Machine-learning estimates, not calculations

{"compound": "ceria (cerium dioxide)", "system": "N_O-W_Ce pair", "method": "surrogate HSE06", "complex binding energy (EF at midgap, > 0 is attractive) [eV]": 1.21}